Within ML-r2SCAN+rVV10, C₂₂H₁₄La₈O₁₄ [P1̄, #2] is found to have a m_h* of 4.9 mₑ.
KLuO2 [R-3m] was studied in ML-DFT (r2SCAN), where its m_h* equals 2.06 mₑ.
Within ML-r2SCAN+rVV10, Sn6H7PtC11O8 [P-1] is found to have a m_h* of 1.84 mₑ.
K2CdZnAs2 [Ibam] was studied in ML-r2SCAN+rVV10, where its m_h* equals 0.60 mₑ.